# Values estimated by a neural network for possibly hypothetical materials

With ML-r²SCAN, we obtain for melt-quenched amorphous SiMgTaOx (Si:Mg:Ta = 54:39:7) (remark: a learned potential made the glass) a predicted E_gap (incl. tail states) of 4.2 eV.
With ML-r²SCAN+D3, we obtain for melt-quenched amorphous Ge–Si–S (13 at.% Ge, 21 at.% Si and 66 at.% S) (remark: a learned potential made the glass) a predicted electronic band gap ignoring tail states of 2.7 eV.
Calculations on melt-quenched amorphous Ge–As–S (43 at.% Ge, 10 at.% As and 47 at.% S) with ML-HSE (remark: a learned potential made the glass) yield a predicted electronic band gap ignoring tail states of 2.1 eV.
With ML-r²SCAN+D3, we obtain for amorphous As20Sb80 (remark: a learned potential made the glass) a predicted electronic band gap ignoring tail states of 1.0 eV.
With ML-r²SCAN, we obtain for melt-quenched amorphous SiTaYSrOx (Si:Ta:Y:Sr = 52:37:7:4) (remark: a learned potential made the glass) a predicted E_gap (incl. tail states) of 4.0 eV.
Calculations on melt-quenched amorphous Ga–Ge–Si–Se (13 at.% Ga, 32 at.% Ge, 10 at.% Si and 45 at.% Se) with ML-r²SCAN+D3 (remark: a learned potential made the glass) yield a predicted electronic band gap ignoring tail states of 1.5 eV.
With ML-HSE, we obtain for melt-quenched amorphous SiNbLaOx (Si:Nb:La = 62:27:11) (remark: a learned potential made the glass) a predicted E_gap (incl. tail states) of 4.8 eV.
Calculations on melt-quenched amorphous Sb–S (28 at.% Sb and 72 at.% S) with ML-r²SCAN+D3 (remark: a learned potential made the glass) yield a predicted electronic band gap ignoring tail states of 1.4 eV.
With ML-HSE, we obtain for melt-quenched amorphous Ge–As–Sb–Te–S (15 at.% Ge, 20 at.% As, 27 at.% Sb, 26 at.% Te and 12 at.% S) (remark: a learned potential made the glass) a predicted electronic band gap ignoring tail states of 1.4 eV.
With ML-HSE, we obtain for melt-quenched amorphous SiYOx (Si:Y = 72:28) (remark: a learned potential made the glass) a predicted E_gap (incl. tail states) of 5.9 eV.
Calculations on melt-quenched amorphous AlMgSiTiOx (Al:Mg:Si:Ti = 43:28:20:9) with ML-HSE (remark: a learned potential made the glass) yield a predicted E_gap (incl. tail states) of 4.7 eV.
With ML-HSE, we obtain for melt-quenched amorphous Ge–Sb–Te–S (5 at.% Ge, 6 at.% Sb, 31 at.% Te and 58 at.% S) (remark: a learned potential made the glass) a predicted electronic band gap ignoring tail states of 1.7 eV.
With ML-HSE, we obtain for amorphous Ta54Si46 oxynitride with 13% N (remark: a learned potential made the glass) a predicted E_gap (incl. tail states) of 3.9 eV.
With ML-r²SCAN+D3, we obtain for amorphous Si13Ge17Se44S26 (remark: a learned potential made the glass) a predicted electronic band gap ignoring tail states of 2.1 eV.
Calculations on amorphous Sb86Ba14 oxynitride with 20% N with ML-HSE (remark: a learned potential made the glass) yield a predicted E_gap (incl. tail states) of 2.9 eV.
Calculations on melt-quenched amorphous Ga–As–Te (18 at.% Ga, 13 at.% As and 69 at.% Te) with ML-HSE (remark: a learned potential made the glass) yield a predicted electronic band gap ignoring tail states of 1.3 eV.
With ML-HSE, we obtain for amorphous Si66La34 oxynitride with 23% N (remark: a learned potential made the glass) a predicted E_gap (incl. tail states) of 4.5 eV.
With ML-HSE, we obtain for melt-quenched amorphous La-Si-Ti-O-N (cation ratio La:Si:Ti = 59:34:7, N/(N+O) = 0.36) (remark: a learned potential made the glass) a predicted E_gap (incl. tail states) of 3.7 eV.
Calculations on amorphous S36Sb9As6Se49 with ML-HSE (remark: a learned potential made the glass) yield a predicted electronic band gap ignoring tail states of 2.1 eV.
Calculations on melt-quenched amorphous AlTaSiOx (Al:Ta:Si = 46:29:25) with ML-r²SCAN (remark: a learned potential made the glass) yield a predicted E_gap (incl. tail states) of 3.8 eV.
Calculations on melt-quenched amorphous Sr-Sc-Si-O-N (cation ratio Sr:Sc:Si = 53:23:24, N/(N+O) = 0.22) with ML-r²SCAN (remark: a learned potential made the glass) yield a predicted E_gap (incl. tail states) of 2.6 eV.
With ML-r²SCAN, we obtain for amorphous Si67Y26Ta7 oxynitride with 29% N (remark: a learned potential made the glass) a predicted E_gap (incl. tail states) of 3.2 eV.
With ML-r²SCAN, we obtain for melt-quenched amorphous Zr-Si-Al-Y-O-N (cation ratio Zr:Si:Al:Y = 38:33:22:7, N/(N+O) = 0.17) (remark: a learned potential made the glass) a predicted E_gap (incl. tail states) of 3.2 eV.
With ML-r²SCAN, we obtain for melt-quenched amorphous Si-Al-Y-O-N (cation ratio Si:Al:Y = 52:36:12, N/(N+O) = 0.06) (remark: a learned potential made the glass) a predicted E_gap (incl. tail states) of 4.1 eV.
With ML-r²SCAN, we obtain for amorphous Si83Ta17 oxynitride with 19% N (remark: a learned potential made the glass) a predicted E_gap (incl. tail states) of 2.6 eV.
Calculations on melt-quenched amorphous Ge–As–Sb–Se (11 at.% Ge, 6 at.% As, 27 at.% Sb and 56 at.% Se) with ML-r²SCAN+D3 (remark: a learned potential made the glass) yield a predicted electronic band gap ignoring tail states of 1.5 eV.
With ML-r²SCAN, we obtain for amorphous S59Sr41 oxynitride with 17% N (remark: a learned potential made the glass) a predicted E_gap (incl. tail states) of 3.4 eV.
Calculations on melt-quenched amorphous SiLaScYOx (Si:La:Sc:Y = 33:31:27:9) with ML-r²SCAN (remark: a learned potential made the glass) yield a predicted E_gap (incl. tail states) of 4.4 eV.
With ML-r²SCAN+D3, we obtain for melt-quenched amorphous Ge–As–Te (30 at.% Ge, 18 at.% As and 52 at.% Te) (remark: a learned potential made the glass) a predicted electronic band gap ignoring tail states of 1.0 eV.
Calculations on melt-quenched amorphous SiLaTiOx (Si:La:Ti = 69:26:5) with ML-r²SCAN (remark: a learned potential made the glass) yield a predicted E_gap (incl. tail states) of 3.9 eV.
Calculations on melt-quenched amorphous Ta-Si-O-N (cation ratio Ta:Si = 74:26, N/(N+O) = 0.27) with ML-HSE (remark: a learned potential made the glass) yield a predicted E_gap (incl. tail states) of 3.4 eV.
Calculations on amorphous Ge30S7Se63 with ML-r²SCAN+D3 (remark: a learned potential made the glass) yield a predicted electronic band gap ignoring tail states of 1.8 eV.